## manganese(VI) oxide (MnO₃) (space group No. 167)
ML-DFT (r2SCAN) results
reflectance at the dip: 29.5 %

## Na₄CoF₇ (space group No. 2)
ML-r2SCAN+U results
Poisson's ratio ν: 0.284